Machine-learning estimates, not calculations

At the ML-estimated r²SCAN+rVV10 level, P42/mnm CrO2(110) on Cmcm VB(010) shows an ideal work of separation (W_sep) of 4.05 J m⁻².

According to ML-estimated r²SCAN+rVV10, I4/mmm NbGa3(112) on Pna21 MgGeN2(010) (remark: this method failed a lab check: work of separation) has an ideal work of separation (W_sep) of 2.07 J m⁻².

According to ML-estimated r²SCAN+rVV10, the γ′-Cu3Al(001)/orthorhombic PdGe(101) interface has an ideal work of separation (W_sep) of 2.71 J m⁻².

At the ML-estimated r²SCAN+rVV10 level, P4/mbm Mo3B2(110) on P63/mmc Zr(0001) shows an ideal work of separation (W_sep) of 5.86 J m⁻².

According to ML-estimated r²SCAN+rVV10, the hexagonal C(0001)/hexagonal Ta3AlC2(0001) interface has an ideal work of separation (W_sep) of 0.87 J m⁻².

At the ML-estimated r²SCAN+rVV10 level, the cubic ScPt3(100)/D022 NbGa3(001) interface shows an ideal work of separation (W_sep) of 5.05 J m⁻².

At the ML-estimated r²SCAN+rVV10 level, R-3m PtTe(0001) on P-421m BaS3(001) (remark: this method failed a lab check: work of separation) shows an ideal work of separation (W_sep) of 0.27 J m⁻².

According to ML-estimated r²SCAN+rVV10, the orthorhombic BaPd(010)/rhombohedral AgScO2(01-12) interface (remark: this method failed a lab check: work of separation) has an ideal work of separation (W_sep) of 0.83 J m⁻².

According to ML-estimated r²SCAN+rVV10, the cubic Mo3Si(100)/fcc Au(100) interface has an ideal work of separation (W_sep) of 3.2 J m⁻².

At the ML-estimated r²SCAN+rVV10 level, the tetragonal Ta2B(101)/rhombohedral Bi2Te2S(0001) interface (remark: this method failed a lab check: work of separation) shows an ideal work of separation (W_sep) of 1.87 J m⁻².

At the ML-estimated r²SCAN+rVV10 level, the fcc Pt(110)/D03 Fe3Al(110) interface shows an ideal work of separation (W_sep) of 5.41 J m⁻².

According to ML-estimated r²SCAN+rVV10, P6222 TaGe2(10-10) on I-42d CdSnP2(110) (remark: this method failed a lab check: work of separation) has an ideal work of separation (W_sep) of 1.77 J m⁻².

According to ML-estimated r²SCAN+rVV10, the tetragonal Sn(110)/hexagonal Mg(0001) interface has an ideal work of separation (W_sep) of 1.29 J m⁻².

According to ML-estimated r²SCAN+rVV10, the cubic LaMg2(110)/monoclinic BaBiO3(010) interface (remark: this method failed a lab check: work of separation) has an ideal work of separation (W_sep) of 3.68 J m⁻².

At the ML-estimated r²SCAN+rVV10 level, the cubic LaRh2(100)/bcc Mo(111) interface shows an ideal work of separation (W_sep) of 3.9 J m⁻².

At the ML-estimated r²SCAN+rVV10 level, F-43m GaSb(111)B on P-3m1 CaCd2As2(0001) shows an ideal work of separation (W_sep) of 0.9 J m⁻².

At the ML-estimated r²SCAN+rVV10 level, the β-W(111)/rhombohedral KLaO2(0001) interface (remark: this method failed a lab check: work of separation) shows an ideal work of separation (W_sep) of 0.53 J m⁻².

According to ML-estimated r²SCAN+rVV10, the tetragonal Ni2B(110)/tetragonal TiSb2(112) interface has an ideal work of separation (W_sep) of 3.07 J m⁻².

According to ML-estimated r²SCAN+rVV10, the TiSi2(010) (Cmcm)/hexagonal MnBi(10-10) interface has an ideal work of separation (W_sep) of 1.75 J m⁻².

According to ML-estimated r²SCAN+rVV10, Pnma CaTiO3(001) on Pnma Bi2S3(100) has an ideal work of separation (W_sep) of 0.63 J m⁻².

According to ML-estimated r²SCAN+rVV10, P63/mmc WS2(0001) on F-43m ZnS(100) has an ideal work of separation (W_sep) of 0.32 J m⁻².

According to ML-estimated r²SCAN+rVV10, the tetragonal BaSrTi2O6(110) [perovskite (100)]/orthorhombic SrHfO3(010) interface has an ideal work of separation (W_sep) of 3.1 J m⁻².

At the ML-estimated r²SCAN+rVV10 level, the hexagonal Mg(10-11)/fluorite-type PtIn2(110) interface shows an ideal work of separation (W_sep) of 1.83 J m⁻².

According to ML-estimated r²SCAN+rVV10, the cubic TmAu(111)/rhombohedral Bi3Se4(0001) interface has an ideal work of separation (W_sep) of 2.53 J m⁻².